Estimates from a network trained on simulations (not first-principles results)

ML-r²SCAN run on Mg3CdS3O (C2/m) finished: static k value = 15.2
ML-r²SCAN run on Ga2Ti2O7 (C2/c) finished: static k value = 12.5
ML-r²SCAN run on SrAl2O(BO3)2 (P-6) finished: static k value = 5.58
ML-r2SCAN and r2SCAN+rVV10 run on Hg2Mo2H6C7N6 (P1) finished: static k value = 5.95
ML-r2SCAN and r2SCAN+rVV10 run on K2NaInP2 (Ibam) finished: static k value = 11.2
ML-r2SCAN0 run on Ac2Sn2O7 (Fd-3m) finished: static k value = 15.2
ML-r2SCAN and r2SCAN+rVV10 run on Sr3TeS2 (P-3m1) finished: static k value = 10.6
ML-r²SCAN run on K2AuAs (Cmcm) finished: static k value = 11.8
ML-r2SCAN+rVV10 run on Cu2ZrO4 (P2) finished: static k value = 17.9
ML-r²SCAN run on Rb2LiVO4 (Cmc21) finished: static k value = 7.1
ML-r²SCAN run on AgAl3P2S2 (P-4m2) finished: static k value = 8.4
ML-r²SCAN run on NdCuO3 (Pbcm) finished: static k value = 13.4